ML estimates for known or invented materials:

We ran ML-r²SCAN+rVV10 on Ag2GeTeS2 in Cmc21 and found that its mean lattice thermal conductivity with one isotope of each element at 300 K by the Boltzmann equation in r2SCAN is 0.44 W/(m K).
We ran ML-HSE06 hybrid DFT on CdFeSb2 in I41/amd and found that its estimated band gap is 0.00 eV.